Estimates for ideal, clean interfaces

1. Pm-3m SrZrO3(110) grown on F-43m CdSe(110): surrogate r2SCAN+rVV10 work per unit area to separate the interface into two free surfaces 1.15 J/m2
2. Y-terminated YB2(0001) with a RuAl(110) overlayer: surrogate r2SCAN+rVV10 (remark: this method has passed no lab check, and failed one on pairs that react) reversible work per unit area to separate the interface into two free surfaces 3.43 J/m2
3. P6/mmm SrPd5(10-10) on Pm-3m ZrRu(100): surrogate r2SCAN+rVV10 work per unit area to separate the interface into two free surfaces 4.73 J/m2
4. P4/mmm PdHg(110) grown on I4/mmm Bi2O2Se(101): surrogate r2SCAN+rVV10 (remark: this method failed a lab check: work of separation) work per unit area to separate the interface into two free surfaces 0.72 J/m2
5. Pm-3n Mo3Si(100) on C2/m Nb2Se(001): surrogate r2SCAN+rVV10 work per unit area to separate the interface into two free surfaces 2.19 J/m2
6. I-42m Cu2CdSiTe4(001) on F-43m CdS(110): surrogate r2SCAN+rVV10 work per unit area to separate the interface into two free surfaces 0.52 J/m2
7. Fm-3m Ag(110) on P63mc CdBr2(0001): surrogate r2SCAN+rVV10 (remark: this method failed a lab check: work of separation) work per unit area to separate the interface into two free surfaces 0.41 J/m2
8. P-6m2 WC(11-20) grown on P6/mmm YCu5(0001): surrogate r2SCAN+rVV10 work per unit area to separate the interface into two free surfaces 3.91 J/m2
9. P63/mmc MnBi(10-10) grown on I-42d ZnSnAs2(110): surrogate r2SCAN+rVV10 (remark: this method failed a lab check: work of separation) work per unit area to separate the interface into two free surfaces 1.27 J/m2
10. P6/mmm LaZn5(11-21) on Fm-3m Rh(100): surrogate r2SCAN+rVV10 work per unit area to separate the interface into two free surfaces 4.21 J/m2
11. Cmmm Nb5B6(010) grown on Fm-3m VH2(110): surrogate r2SCAN+rVV10 work per unit area to separate the interface into two free surfaces 3.65 J/m2
12. I4/mmm In(101) on P63/mmc Ta4AlC3(0001): surrogate r2SCAN+rVV10 work per unit area to separate the interface into two free surfaces 3.02 J/m2